Within ML-r2SCAN, amorphous Hf70Mo25Zr5 oxide (remark: a learned potential made the glass) is found to have a DC dielectric constant of 17.9. The (110) surface of Al5Pd (I4/mcm) was studied in ML-r2SCAN, where its surface formation energy equals 1.08 J m⁻². Within ML-r2SCAN+U, Ni5CrP6O24 (R3) (remark: without LO-TO splitting) is found to have a top zone-centre optical mode of 1107 cm-1. BaS(100) [Fm-3m] with a CaNb2O6(010) [Pbcn] overlayer was studied in ML-r2SCAN+rVV10 with HSE06 band edges, where its band offset VBM(film) − VBM(substrate) equals -2.34 eV. the Rh(111)/4H-type SiC(10−10) interface was studied in ML-r2SCAN+rVV10 with HSE06 band edges, where its E_c − E_F at the interface equals 1.89 eV. Within ML-r2SCAN with HSE06 band edges, Er5Si3 deposited on Si(100), with interfacial Y (remark: this method failed a lab check; 4f levels left out) is found to have an E_c − E_F at the interface of 0.19 eV. Within ML-r2SCAN with HSE06 band edges, an Al atom occupying a Zn lattice site (AlZn) in ordered ZnTe0.125Se0.875 (F-43m) (remark: further charges may be stable) is found to have an E(+/0) - E_VBM of 2.10 eV. The (110) surface of KBaLaMoO6 (F-43m) was studied in ML-r2SCAN, where its surface formation energy equals 0.82 J m⁻². Within ML-r2SCAN, a-Ni77Ta17Co6 (at.%) (remark: a learned potential made the glass) is found to have a formation energy E_f of -0.07 eV atom⁻¹. Within ML-RPBE, the (110) surface of NiRu7 (Im-3m) is found to have a RPBE ΔE_ads(*N) of -0.87 eV. monolayer WSi2N4 on Nb2CS2 was studied in ML-r2SCAN+rVV10 with HSE06 band edges (remark: this method failed a lab check), where its E_c − E_F at the interface equals 2.37 eV. Va_{Ra} migration in V2RaO6 (C222) (ion charge: 2, path: the easiest) was studied in ML-HSE06 on a learned potential's paths, where its activation barrier for hopping equals 1.61 eV. Within ML-r2SCAN+rVV10, the (11-20) surface of Hg4BeSe5 (R3m) is found to have a surface formation energy of 0.31 J m⁻². the MoP(0001) [P-6m2]/Mg3Sb2(10-11) [P-3m1] interface was studied in ML-r2SCAN+rVV10 with HSE06 band edges (remark: this method failed a lab check), where its E_c − E_F at the interface equals -0.14 eV. Within ML-r2SCAN, TaB2 deposited on c-BN(110) is found to have an interfacial energy of 3.74 J m⁻². Within ML-r2SCAN, the (001) surface of Ga2Ca7N5 (Pnma) is found to have a surface formation energy of 0.85 J m⁻².